Estimates for ideal, clean interfaces

Compound & Theory & Separation work [J/m2] \\
\hline
WC-type ZrTe (11$\bar{2}$0) on a hexagonal Ti (10$\bar{1}$1) substrate & surrogate r²SCAN+rVV10 & 2.5 \\